Estimated by a model fitted to DFT

Compound & Theory & Remark & Result \\
\hline
LiZn(110)/SrF2(110) & ML-predicted r2SCAN+rVV10 & this method failed a lab check: work of separation & work of interfacial separation 1.08 J/m2 \\
Ti2N(111)/RuGa2(111) & ML-predicted r2SCAN+rVV10 & this method failed a lab check: work of separation & work of interfacial separation 3.18 J/m2 \\
BeTe(100)/K3As(10-11) & ML-predicted r2SCAN+rVV10 & - & work of interfacial separation 0.94 J/m2 \\
Ta4AlC3(0001)/Ca4As2O(101) & ML-predicted r2SCAN+rVV10 & this method failed a lab check: work of separation & work of interfacial separation 1.84 J/m2 \\
Li(110)/NaInSe2(01-12) & ML-predicted r2SCAN+rVV10 & this method failed a lab check: work of separation & work of interfacial separation 2.02 J/m2 \\
Nb(110)/NdPt2(111) & ML-predicted r2SCAN+rVV10 & - & work of interfacial separation 3.54 J/m2 \\
Pb(100)/Ru2B3(10-11) & ML-predicted r2SCAN+rVV10 & - & work of interfacial separation 1.85 J/m2 \\
Pm-3n Cr3Si(111) on P63/mmc Hf(10-11) & ML-predicted r2SCAN+rVV10 & - & work of interfacial separation 4.97 J/m2 \\
Ti2O(10-10)/TaB2(10-12) & ML-predicted r2SCAN+rVV10 & - & work of interfacial separation 5.16 J/m2 \\
V3B4(001)/HfS2(0001) & ML-predicted r2SCAN+rVV10 & this method failed a lab check: work of separation & work of interfacial separation 1.82 J/m2 \\
Hf2S(10-12)/ScSi(111) & ML-predicted r2SCAN+rVV10 & - & work of interfacial separation 2.69 J/m2 \\
P-3m1 Sb2Te(0001) on P63/mmc AlTi4N3(0001) & ML-predicted r2SCAN+rVV10 & - & work of interfacial separation 2.57 J/m2 \\
BaMoO3(100)/Ca4Al6O13(100) & ML-predicted r2SCAN+rVV10 & this method failed a lab check: work of separation & work of interfacial separation 1.37 J/m2 \\
Li2Te(110)/SnO2(100) & ML-predicted r2SCAN+rVV10 & - & work of interfacial separation 1.24 J/m2 \\
I4/mmm In(101) on Pnma ThS2(100) & ML-predicted r2SCAN+rVV10 & this method failed a lab check: work of separation & work of interfacial separation 0.48 J/m2 \\
Ti9Se2(100)/Sr2NI(0001) & ML-predicted r2SCAN+rVV10 & this method failed a lab check: work of separation & work of interfacial separation 0.75 J/m2 \\
Pna21 ZnCl2(100) on P-3m1 CaMg2As2(0001) & ML-predicted r2SCAN+rVV10 & - & work of interfacial separation 0.84 J/m2 \\
Co2MnAl(100)/TiSi2(010) [Cmcm] & ML-predicted r2SCAN+rVV10 & - & work of interfacial separation 4.13 J/m2 \\
KrF2(101)/GaP(100) & ML-predicted r2SCAN+rVV10 & - & work of interfacial separation 3.22 J/m2 \\
Mo3Te4(01-12)/ThRh3(110) & ML-predicted r2SCAN+rVV10 & - & work of interfacial separation 2.1 J/m2 \\
Zr2InN(0001)/SrMg2N2(10-11) & ML-predicted r2SCAN+rVV10 & this method failed a lab check: work of separation & work of interfacial separation 1.12 J/m2 \\
tetragonal MoO2(101)/Sc3InN(110) & ML-predicted r2SCAN+rVV10 & - & work of interfacial separation 3.32 J/m2 \\
Nb(110)/ZrN(100) & ML-predicted r2SCAN+rVV10 & - & work of interfacial separation 3.09 J/m2 \\
Co2MnGe(110)/ZnGeN2(010) & ML-predicted r2SCAN+rVV10 & this method failed a lab check: work of separation & work of interfacial separation 2.32 J/m2 \\
Co2MnSi(110)/Cs2PtC2(10-10) & ML-predicted r2SCAN+rVV10 & this method failed a lab check: work of separation & work of interfacial separation 0.6 J/m2 \\
FeRh(110)/orthorhombic CaSnO3(010) & ML-predicted r2SCAN+rVV10 & this method failed a lab check: work of separation & work of interfacial separation 2.47 J/m2 \\
P-3m1 HfTe2(0001) on Pnma PdSi(111) & ML-predicted r2SCAN+rVV10 & - & work of interfacial separation 0.85 J/m2 \\
Ti(0001)/TaN-ended Ta2N(−12−11) (ε-Fe2N structure) & ML-predicted r2SCAN+rVV10 & this method has passed no lab check, and failed one on pairs that react & work of separation (WoS) 4.46 J/m2 \\
Nb(110)/Mo-ended Mo3Si(001) (A15 structure) & ML-predicted r2SCAN+rVV10 & this method has passed no lab check, and failed one on pairs that react & work of separation (WoS) 4.31 J/m2 \\
P63/mmc Mg(0001) on Pm-3n W(111) & ML-predicted r2SCAN+rVV10 & - & work of interfacial separation 3.08 J/m2 \\
Cmcm CaAg(010) on P-3m1 La2O3(01-11) & ML-predicted r2SCAN+rVV10 & this method failed a lab check: work of separation & work of interfacial separation 0.89 J/m2 \\
Pb2O3(10-1)/hexagonal MoS2(0001) & ML-predicted r2SCAN+rVV10 & - & work of interfacial separation 0.37 J/m2 \\